Cs₂Nb₇Te (space group R3̄m) by ML-r2SCAN+rVV10 => predicted band gap E_g 0.00 eV
Pd₈Zn₂P (space group P4/mmm) by ML-DFT (r2SCAN) => predicted band gap E_g 0.00 eV
PtZr5Al2 (space group Pbam) by ML-DFT (r2SCAN) => predicted band gap E_g 0.00 eV
Sr₂BiAlS₅ (space group Cmc2₁) by ML-DFT (r2SCAN) => predicted band gap E_g 2.39 eV